A fitted model's guesses for real and hypothetical materials (not first-principles results).

crystal; theory; remark; separation work [J/m2]
BiOF (001) (P4/nmm)/BaTiO3 (100) (P4mm), lattice match 2; ML-r2SCAN+rVV10; this method failed a lab check; 1.10
P-4m2 InGaAs2(100) [zincblende (110)] on Fm-3m SrS(100); ML-r2SCAN+rVV10; this method failed a lab check; 0.40
Ta5Si3 (211) (I4/mcm)/CaIn2P2 (10-10) (P6_3/mmc), lattice match 2; ML-r2SCAN+rVV10; this method failed a lab check; 1.78
Ti3Al (0001) (P6_3/mmc)/TeO3 (01-12) (R-3c); ML-r2SCAN+rVV10; this method failed a lab check; 6.96